Rough figures, taken from calculations and perturbed at random

HfO2 in Pca21, nearest-neighbour configuration of Ti at a site normally held by Hf and Si occupying one Hf site by approximate HSE06 -> transition level above valence band (-2/-3) 5.61 eV